Estimates, from a fitted model

For each compound: ML-estimated shear modulus μ [GPa]; ML-estimated energy of formation [eV/atom]; ML-estimated thermal conductivity [W/(m K)]
Sr2GdCu3O7: 67, -2.1, 5.6
Ti3PtB2: 130, -0.9, 25.7
LaSeCl: 30, -2.5, 1.45
Ni2AlO: 64, -1.2, 30.1
Ir2Fe3Si3O12: 61, -2.0, 3.60
Lu8CoB3: 40, -0.37, 3.56
tetragonal SnTiZn2P4 [I-4]: 33, -0.43, 7.3
YTa2.36B3.54: 170, -0.74, 40.2
tetragonal Mo5B3 [I4/mcm]: 170, -0.39, 40.1
Ni4Sb6.57Sn5.43: 44, -0.23, 29.0
W5Ge3: 110, 0.03, 8.8
Nd0.7Ce0.3: 15, -0.05, 8.6
S0.48O0.52: 6.4, -0.9, 4.25
Mg0.96Mn0.04O2H2: 37, -1.9, 12.9
HoCeS3: 36, -2.4, 1.22
MnFeSn2: 46, -0.08, 8.1
Fe2GeO: 51, -0.71, 7.3
Ba0.92Ni4Sb9.1Sn2.9: 43, -0.32, 13.1
GaP0.58Sb0.42: 44, -0.38, 11.8
Mg2Si0.158Ge0.632Sn0.2Te0.01: 43, -0.33, 2.87
Sn0.02Zn0.98: 41, -0.06, 88
AuI3: 6.9, -0.06, 0.71
Zr0.8Ti0.2Si: 100, -1.0, 19.9
Ru3C0.5Se0.5: 100, 0.06, 12.4
Ge0.98Sn0.02S: 22, -0.36, 1.69
LiAl2: 28, -0.11, 70
Nb3.06Si0.94: 90, -0.37, 14.1
Ru2As5: 100, -0.37, 11.1
CaBaTi2O6 [Pnma]: 90, -3.4, 3.02
Cs2HBrO: 6.1, -1.6, 0.63
Cu13Pb9: 24, 0.09, 28.1
ZrO1.99S0.01: 100, -3.8, 7.2